Estimates for ideal, clean interfaces

ML-r2SCAN+rVV10 gives hexagonal Ru7B3 (0001)/fcc Cu (100) a separation work of 3.83 J m-2. ML-r2SCAN+rVV10 gives cubic MgAu (110)/cubic LaPb3 (110) a separation work of 1.33 J m-2. ML-r2SCAN+rVV10 gives C11b TaNi2 (001)/hexagonal Ru (10-11) a separation work of 4.89 J m-2. ML-r2SCAN+rVV10 gives tetragonal FePt (001)/orthorhombic LaRh (010) a separation work of 2.72 J m-2.